# ML estimates (not first-principles results)

Task: estimate the ML-r2SCAN+rVV10 result for the GeSe2 bilayer (remark: this method failed a lab check).
Answer: work of separation 0.262 J/m2

Q: What does ML-r2SCAN+rVV10 give for the ThTe2I2 bilayer (remark: this method failed a lab check)?
A: The work of separation is 0.214 J/m2.

Q: What does ML-r2SCAN+rVV10 give for the TaPd2S2 bilayer (remark: this method failed a lab check)?
A: The work of separation is 0.409 J/m2.

Task: estimate the ML-r2SCAN+rVV10 result for the Zr2SAsTe2 bilayer (remark: this method failed a lab check).
Answer: work of separation 0.379 J/m2

Task: estimate the ML-r2SCAN+rVV10 result for bilayer BiCl3 (remark: this method failed a lab check).
Answer: work of separation 0.192 J/m2

Q: What does ML-r2SCAN+rVV10 give for the HfZrSe4 bilayer (remark: this method failed a lab check)?
A: The work of separation is 0.285 J/m2.

Q: What does ML-r2SCAN+rVV10 give for the MnI2 bilayer (remark: this method failed a lab check)?
A: The work of separation is 0.198 J/m2.

Q: What does ML-r2SCAN+rVV10 give for the ZrFSb bilayer (remark: this method failed a lab check)?
A: The work of separation is 0.364 J/m2.

Q: What does ML-r2SCAN+rVV10 give for the Nb2PtS6 bilayer (remark: this method failed a lab check)?
A: The work of separation is 0.352 J/m2.

Task: estimate the ML-r2SCAN+rVV10 result for the GeBi2S4 bilayer (remark: this method failed a lab check).
Answer: work of separation 0.285 J/m2

Task: estimate the ML-r2SCAN+rVV10 result for the NbSe2I2 bilayer (remark: this method failed a lab check).
Answer: work of separation 0.232 J/m2

Task: estimate the ML-r2SCAN+rVV10 result for the Li2WS4 bilayer (remark: this method failed a lab check).
Answer: work of separation 0.179 J/m2

Task: estimate the ML-r2SCAN+rVV10 result for the KB(OH)4 bilayer (remark: this method failed a lab check).
Answer: work of separation 0.511 J/m2

Task: estimate the ML-r2SCAN+rVV10 result for bilayer TiNbSe4 (remark: this method failed a lab check).
Answer: work of separation 0.356 J/m2

Task: estimate the ML-r2SCAN+rVV10 result for the SnCPH3O3 bilayer (remark: this method failed a lab check).
Answer: work of separation 0.205 J/m2

Task: estimate the ML-r2SCAN+rVV10 result for the HgAsSe3 bilayer (remark: this method failed a lab check).
Answer: work of separation 0.293 J/m2

Task: estimate the ML-r2SCAN+rVV10 result for the ZrTe3 bilayer (remark: this method failed a lab check).
Answer: work of separation 0.376 J/m2

Task: estimate the ML-r2SCAN+rVV10 result for the FeC2N2S2 bilayer (remark: this method failed a lab check).
Answer: work of separation 0.217 J/m2

Task: estimate the ML-r2SCAN+rVV10 result for the CoSeS3 bilayer (remark: this method failed a lab check).
Answer: work of separation 0.391 J/m2

Task: estimate the ML-r2SCAN+rVV10 result for the SnF4 bilayer (remark: this method failed a lab check).
Answer: work of separation 0.472 J/m2

Q: What does ML-r2SCAN+rVV10 give for bilayer LaLiP2Se6 (remark: this method failed a lab check)?
A: The work of separation is 0.242 J/m2.

Q: What does ML-r2SCAN+rVV10 give for the TaSe2 bilayer (remark: this method failed a lab check)?
A: The work of separation is 0.359 J/m2.

Q: What does ML-r2SCAN+rVV10 give for the Sb2Se3 bilayer (remark: this method failed a lab check)?
A: The work of separation is 0.302 J/m2.

Q: What does ML-r2SCAN+rVV10 give for the PbO bilayer (remark: this method failed a lab check)?
A: The work of separation is 0.352 J/m2.